Calculated results with some random noise added

Q: What does approximate HSE06 give for an oxygen vacancy beside aluminum in place of one hafnium atom in monoclinic HfO2?
A: The binding energy (positive if they attract) (Al_Hf(-1) + v_O(+1) → Al_Hf–v_O(0)) is 0.67 eV.